Surrogate-model predictions

With estimated r²SCAN+rVV10, we obtain for the Pt(100) [Fm$\bar{3}$m]/NiPS$_{3}$(001) [C2/m] interface (remark: this method failed a lab check: work of separation) a work of separation (WoS) of 1.21 J m-2.
With estimated r²SCAN+rVV10, we obtain for the Nb(110) [Im$\bar{3}$m]/Ca$_{3}$PN(100) [Pm$\bar{3}$m] interface (remark: this method failed a lab check: work of separation) a work of separation (WoS) of 1.79 J m-2.
Calculations on the KNdTe$_{2}$(10$\bar{1}$4) [R$\bar{3}$m]/SnTe(110) [Fm$\bar{3}$m] interface with estimated r²SCAN+rVV10 yield a work of separation (WoS) of 0.48 J m-2.
Calculations on the Lu$_{2}$WO$_{6}$(001) [P2/c]/ZnP$_{2}$(001) [P4$_{3}$2$_{1}$2] interface with estimated r²SCAN+rVV10 yield a work of separation (WoS) of 1.16 J m-2.
Calculations on the CoSi$_{2}$(110) [Fm$\bar{3}$m]/CoSn$_{2}$(101) [I4/mcm] interface with estimated r²SCAN+rVV10 yield a work of separation (WoS) of 2.16 J m-2.
With estimated r²SCAN+rVV10, we obtain for Pm-3m MgAg(111) on P6/mmm LaZn5(0001) a work of separation (WoS) of 2.35 J m-2.
Calculations on the VB(001) [Cmcm]/Ni$_{3}$Sn$_{4}$(001) [C2/m] interface with estimated r²SCAN+rVV10 yield a work of separation (WoS) of 3.2 J m-2.
With estimated r²SCAN+rVV10, we obtain for Cmcm ScGe(001) on P42/mnm TaO2(100) a work of separation (WoS) of 2.02 J m-2.
Calculations on Pm-3m TbHg(100) on R-3c Ga2O3(01-12) with estimated r²SCAN+rVV10 (remark: this method failed a lab check: work of separation) yield a work of separation (WoS) of 3.32 J m-2.
With estimated r²SCAN+rVV10, we obtain for the LaPb$_{3}$(100) [Pm$\bar{3}$m]/LaZn$_{5}$(11$\bar{2}$1) [P6/mmm] interface a work of separation (WoS) of 1.76 J m-2.
With estimated r²SCAN+rVV10, we obtain for the ScSi(111) [Cmcm]/TiB$_{2}$(0001) [P6/mmm] interface a work of separation (WoS) of 3.91 J m-2.
Calculations on the MgAu(111) [Pm$\bar{3}$m]/WP$_{2}$(111) [Cmc2$_{1}$] interface with estimated r²SCAN+rVV10 yield a work of separation (WoS) of 1.94 J m-2.